Compound & Functional & Remark & Interfacial work of separation [J/m^2] \\
\hline
cubic IrP$_{3}$ (100)/tetragonal Cu$_{2}$CdSnS$_{4}$ (001) interface & ML-r2SCAN+rVV10 & this method failed a lab check & 0.8 \\
tetragonal NbP (101)/TiO$_{2}$ (110) (P4$_{2}$/mnm) interface & ML-r2SCAN+rVV10 & this method failed a lab check & 1.4 \\